Surrogate-model predictions:

With ML-r2SCAN, we obtain for Nb14CuGa (P4/mmm, tetragonal) an Im ε_inter at ħω = 3 eV of 17.6.